Estimates for ideal, clean interfaces

surrogate r²SCAN+rVV10 gives a film of cubic AlSb(110) on orthorhombic ZnCl$_{2}$(010) a work of interfacial separation of 0.84 J/m^2.

surrogate r²SCAN+rVV10 gives a film of cubic LaTe(100) on trigonal Te(10$\bar{1}$0) (remark: this method failed a lab check: work of separation) a work of interfacial separation of 1.18 J/m^2.

surrogate r²SCAN+rVV10 predicts that Im-3m Nb(100) on P63/mmc Zn(10-10) has a work of interfacial separation of 3.13 J/m^2.

surrogate r²SCAN+rVV10 predicts that the NiSi$_{2}$(110)–CuAu(101) interface (remark: this method has passed no lab check, and failed one on pairs that react) has a work of separation (WoS) of 2.47 J/m^2.

surrogate r²SCAN+rVV10 gives a film of orthorhombic GdScO$_{3}$(110) on rhombohedral Ga$_{2}$O$_{3}$(01$\bar{1}$2) a work of interfacial separation of 2.2 J/m^2.

surrogate r²SCAN+rVV10 predicts that a film of cubic VRh$_{3}$(110) on cubic AlP(110) (remark: this method failed a lab check: work of separation) has a work of interfacial separation of 3.65 J/m^2.

surrogate r²SCAN+rVV10 gives a film of cubic TiW(100) [bcc (100)] on tetragonal CuAu(001) a work of interfacial separation of 4.23 J/m^2.

surrogate r²SCAN+rVV10 predicts that a film of tetragonal CaCrO$_{4}$(100) on orthorhombic Ag$_{3}$PS$_{4}$(010) has a work of interfacial separation of 0.56 J/m^2.

surrogate r²SCAN+rVV10 predicts that a film of orthorhombic Hf$_{3}$AlN(001) on rhombohedral RbNdS$_{2}$(0001) (remark: this method failed a lab check: work of separation) has a work of interfacial separation of 0.27 J/m^2.

surrogate r²SCAN+rVV10 predicts that a film of cubic HoTl(100) on orthorhombic BaI$_{2}$(001) (remark: this method failed a lab check: work of separation) has a work of interfacial separation of 0.8 J/m^2.

surrogate r²SCAN+rVV10 gives a film of cubic SrPd$_{2}$(110) on monoclinic Ga$_{4}$GeO$_{8}$(20$\bar{1}$) (remark: this method failed a lab check: work of separation) a work of interfacial separation of 1.44 J/m^2.

surrogate r²SCAN+rVV10 predicts that a film of hexagonal Hf$_{5}$Al$_{3}$N(10$\bar{1}$0) on cubic RuS$_{2}$(100) (remark: this method failed a lab check: work of separation) has a work of interfacial separation of 2.81 J/m^2.

surrogate r²SCAN+rVV10 predicts that a film of cubic Cu(100) on rhombohedral BaTiF$_{6}$(10$\bar{1}$0) (remark: this method failed a lab check: work of separation) has a work of interfacial separation of 0.34 J/m^2.

surrogate r²SCAN+rVV10 gives a film of cubic Cr(111) on tetragonal BaWO$_{4}$(101) (remark: this method failed a lab check: work of separation) a work of interfacial separation of 0.8 J/m^2.

surrogate r²SCAN+rVV10 predicts that a film of cubic TiIr$_{3}$(110) on tetragonal Ti$_{2}$N(210) has a work of interfacial separation of 4.96 J/m^2.

surrogate r²SCAN+rVV10 gives a film of rhombohedral Sb$_{2}$TeSe$_{2}$(0001) on rhombohedral KPrO$_{2}$(0001) a work of interfacial separation of 0.36 J/m^2.

surrogate r²SCAN+rVV10 predicts that a film of TiSi$_{2}$(021) [Cmcm] on rhombohedral GeTe(11$\bar{2}$0) (remark: this method failed a lab check: work of separation) has a work of interfacial separation of 1.01 J/m^2.

surrogate r²SCAN+rVV10 gives a film of cubic Cs$_{2}$TeBr$_{6}$(111) on rhombohedral RbHoS$_{2}$(0001) a work of interfacial separation of 0.28 J/m^2.

surrogate r²SCAN+rVV10 gives Fd-3m MgAl2O4(100) on I-42m Cu2HgGeS4(001) a work of interfacial separation of 1.17 J/m^2.

surrogate r²SCAN+rVV10 gives a film of tetragonal BaS$_{3}$(001) on orthorhombic CaPtO$_{3}$(001) a work of interfacial separation of 0.75 J/m^2.

surrogate r²SCAN+rVV10 predicts that a film of orthorhombic BaI$_{2}$(100) on orthorhombic ZrO$_{2}$(110) has a work of interfacial separation of 0.48 J/m^2.

surrogate r²SCAN+rVV10 predicts that a film of hexagonal Er(0001) on cubic Ti$_{3}$InN(111) has a work of interfacial separation of 3.44 J/m^2.

surrogate r²SCAN+rVV10 gives a film of orthorhombic YGe(001) on monoclinic Pt$_{5}$Se$_{4}$(001) a work of interfacial separation of 1.82 J/m^2.

surrogate r²SCAN+rVV10 predicts that a film of cubic Pt(111) on cubic PaN(111) has a work of interfacial separation of 5.98 J/m^2.